Task: estimate the ML-r2SCAN+rVV10 result for the monolayer α-In2Se3 (octahedral In down)/Re (0001) interface.
Answer: unrelaxed work of adhesion 2.92 J/m^2

Task: estimate the ML-r2SCAN+rVV10 result for the monolayer MoTe2/IrTe2 interface.
Answer: unrelaxed work of adhesion 0.35 J/m^2

Task: estimate the ML-r2SCAN+rVV10 result for the monolayer PdSe2/V (110) interface.
Answer: unrelaxed work of adhesion 5.47 J/m^2

Task: estimate the ML-r2SCAN+rVV10 result for monolayer ZrS2 on Au(111).
Answer: unrelaxed work of adhesion 0.62 J/m^2

Task: estimate the ML-r2SCAN+rVV10 result for the monolayer WSSe (S side down)/Td-WTe2 interface.
Answer: unrelaxed work of adhesion 0.26 J/m^2

Task: estimate the ML-r2SCAN+rVV10 result for monolayer SnSe on Zr(0001).
Answer: unrelaxed work of adhesion 4.22 J/m^2

Task: estimate the ML-r2SCAN+rVV10 result for the monolayer GaTe/Zn (0001) interface.
Answer: unrelaxed work of adhesion 0.35 J/m^2

Task: estimate the ML-r2SCAN+rVV10 result for monolayer α-In2Se3 (tetrahedral In down) on Zr(0001).
Answer: unrelaxed work of adhesion 5.83 J/m^2

Task: estimate the ML-r2SCAN+rVV10 result for the monolayer Bi2Se3/TiSe2 interface.
Answer: unrelaxed work of adhesion 0.25 J/m^2

Q: What does ML-r2SCAN+rVV10 give for monolayer MoTe2 on CoSi2(111)?
A: The unrelaxed work of adhesion is 0.42 J/m^2.

Q: What does ML-r2SCAN+rVV10 give for the monolayer GeSe/NiAl (110) interface?
A: The unrelaxed work of adhesion is 1.50 J/m^2.

Q: What does ML-r2SCAN+rVV10 give for monolayer HfSe2 on Ir(110)?
A: The unrelaxed work of adhesion is 1.63 J/m^2.